Surrogate-model predictions

At the estimated r²SCAN+rVV10 level, Ca(111) deposited on Nb2C(01−11) (anti-CdI2 structure) (remark: this method has passed no lab check, and failed one on pairs that react) shows a work of separation of 2.07 J m⁻².
At the estimated r²SCAN+rVV10 level, a rhombohedral HgIn(01-12)/rhombohedral GeTe(11-20) junction (remark: this method failed a lab check: work of separation) shows a work of separation of 0.73 J m⁻².
At the estimated r²SCAN+rVV10 level, a cubic Hg3S2Cl2(100)/cubic NaBr(100) junction shows a work of separation of 0.27 J m⁻².
At the estimated r²SCAN+rVV10 level, a cubic MgAg(110)/cubic BeS(100) junction (remark: this method failed a lab check: work of separation) shows a work of separation of 1.09 J m⁻².
According to estimated r²SCAN+rVV10, a tetragonal Pt2Si(112)/tetragonal GeO2(110) junction (remark: this method failed a lab check: work of separation) has a work of separation of 0.88 J m⁻².
According to estimated r²SCAN+rVV10, a cubic LaSn3(100)/cubic CdTe(100) junction (remark: this method failed a lab check: work of separation) has a work of separation of 1.08 J m⁻².
At the estimated r²SCAN+rVV10 level, Au(001) deposited on LaScO3(010) (orthorhombic perovskite structure) (remark: this method failed a lab check: a work of adhesion's change between two substrates) shows a work of separation of 1.23 J m⁻².
According to estimated r²SCAN+rVV10, P63/mmc Er(0001) on P63/mmc MnTe(10-12) (remark: this method failed a lab check: work of separation) has a work of separation of 1.86 J m⁻².
At the estimated r²SCAN+rVV10 level, a CrSi2-type TaGe2(10-11)/trigonal ZrTe2(0001) junction shows a work of separation of 0.61 J m⁻².
At the estimated r²SCAN+rVV10 level, Ru(0001) deposited on YB6(111) (calcium hexaboride structure) (remark: this method has passed no lab check, and failed one on pairs that react) shows a work of separation of 3.47 J m⁻².
At the estimated r²SCAN+rVV10 level, a tetragonal Sn(101)/tetragonal SrGa4(101) junction shows a work of separation of 1.19 J m⁻².
At the estimated r²SCAN+rVV10 level, Fm-3m Pt(100) on Fm-3m PaAs(100) shows a work of separation of 4.47 J m⁻².
At the estimated r²SCAN+rVV10 level, I4/mmm TiAl3(112) on Pnma NiGe(001) shows a work of separation of 2.67 J m⁻².
According to estimated r²SCAN+rVV10, Na(110) on WSi2(001) (molybdenum disilicide structure) (remark: this method has passed no lab check, and failed one on pairs that react) has a work of separation of 1.54 J m⁻².
At the estimated r²SCAN+rVV10 level, a rock-salt ThGe(100)/orthorhombic TiSi(210) junction shows a work of separation of 2.04 J m⁻².
At the estimated r²SCAN+rVV10 level, a cubic TiRu(111)/t-ZrO2(101) junction (remark: this method failed a lab check: work of separation) shows a work of separation of 2.19 J m⁻².